According to ML-r2SCAN meta-GGA, a-Al$_{2}$O$_{3}$ with a Fe$_{3}$Ba overlayer (remark: a learned potential made the glass; this method failed a lab check) has a WF_eff of 3.33 eV. At the ML-r2SCAN meta-GGA level, ZrSc$_{2}$MnSe$_{6}$ (R3) (remark: without LO-TO splitting) shows an ω$_{max}$(Γ) of 272 cm⁻¹. At the ML-r²SCAN+rVV10 level, C$_{28}$H$_{30}$FeN$_{6}$O$_{8}$S$_{2}$ (P$\bar{1}$) shows a K$_{0}$ of 17.7 GPa. According to an ML model of a dielectric-dependent hybrid + SOC, the interface of PbZr$_{0.25}$Ti$_{0.75}$O$_{3}$ with SrHf$_{0.75}$Sn$_{0.25}$O$_{3}$, (001) orientation, at the in-plane lattice constant of NaNbO$_{3}$ (remark: this method failed a lab check) has an E$_{v}$(PbZr$_{0.25}$Ti$_{0.75}$O$_{3}$) - E$_{v}$(SrHf$_{0.75}$Sn$_{0.25}$O$_{3}$) of 1.62 eV.